A fitted model's guesses for real and hypothetical materials (not calculations).

When the junction between Si₁₋ₓGeₓ (x = 0.875) and ZnₓCd₁₋ₓSe (x = 0.875), (001) orientation, at the in-plane lattice constant of Si₀.₇₅Ge₀.₂₅ is calculated with ML-HSE06 with spin–orbit coupling (remark: this method failed a lab check), the valence band step from Zn₀.₈₇₅Cd₀.₁₂₅Se to Si₀.₁₂₅Ge₀.₈₇₅ is 1.4 eV.

When the junction between In₀.₂₅Ga₀.₇₅As₀.₇₅Sb₀.₂₅ and In₀.₁₈₇₅Al₀.₆₈₇₅Ga₀.₁₂₅P, (001) orientation, at the in-plane lattice constant of GaP is calculated with ML-HSE06 with spin–orbit coupling (remark: this method failed a lab check), the valence band step from In₀.₁₈₇₅Al₀.₆₈₇₅Ga₀.₁₂₅P to In₀.₂₅Ga₀.₇₅As₀.₇₅Sb₀.₂₅ is 1.5 eV.